* KInMo₂O₈ (Pnma, orthorhombic): ML-DFT-r2SCAN electron band mass 5 mₑ
* Ba₄Ga₂O₇ (P2₁/c, monoclinic): ML-r²SCAN+rVV10 electron band mass 0.4 mₑ
* Rb₂CeWN₄ (P2/m, monoclinic): ML-DFT-r2SCAN electron band mass 5 mₑ
* Ba2PO3N (Pnma): ML-DFT-r2SCAN electron band mass 1.3 mₑ
* Ra₄CaY₂Hf₂Se₁₂ (P2₁/c, monoclinic): ML-r²SCAN+rVV10 electron band mass 0.5 mₑ
* Rb3LiRe3SnCl17 (C2/c): ML-r²SCAN+rVV10 electron band mass 23 mₑ
* K2Rb2Mg2Zn2Br2O5 (I-4): ML-r²SCAN+rVV10 electron band mass 0.4 mₑ
* MgPtF6 (Fm-3m): ML-DFT-r2SCAN electron band mass 1.5 mₑ
* Sr₄GeZr₃O₈(OH)₈ (C2, monoclinic): ML-HSE06 with spin-orbit coupling where it matters, over all directions electron band mass 1.2 mₑ
* KMgIrF₆ (Imma, orthorhombic): ML-r²SCAN+U electron band mass 2.5 mₑ
* Rb₆CdF₈ (Fm3̄m, cubic): ML-DFT-r2SCAN electron band mass 0.6 mₑ
* Ge14H10SrN6O6 (C2/c): ML-r²SCAN+rVV10 electron band mass 1.3 mₑ